Surrogate-model predictions

compound & symmetry & system & theory & energy barrier for diffusion (excluding formation) [eV] \\
\hline
ZrO2 & P21/c & Sn on interstitial sites carrying total charge +2, monoclinic & ML-predicted r2SCAN & 2.47 \\